Every entry in this file is a machine-learned estimate of what the listed functional would return, not a calculated or measured result. Some random noise has been added.

The impurity-modified work of separation obtained with ML-estimated r2SCAN for the copper (001)/divanadium carbide (111) junction incorporating F impurities at 2.2e14 cm⁻² (remark: not checked against measurements) is 1.9 J m-2.
System: a film of sodium (110) on barium oxide (001) with 7.4e14 C atoms per square centimetre at the interface (remark: not checked against measurements); functional: ML-estimated r2SCAN; interfacial work of separation (both surfaces relaxed, impurity retained by the one that binds it more strongly): 0.1 J m-2.
For the work of separation (relaxed, with the impurity staying on whichever surface gives the lower energy) for nickel monoaluminide (110) deposited over Al at 0.25 monolayer coverage on TiO2-ended strontium titanate (001) (remark: not checked against measurements), the ML-estimated r2SCAN value is about 1.8 J m-2.
With ML-estimated r²SCAN+rVV10, the impurity-modified work of separation for the titanium nitride (001)/C49-structured titanium disilicide (001) interface with an amount of O equivalent to 1/2 ML (remark: this method has passed no lab check, and failed one on pairs that react) is 1.4 J m-2.
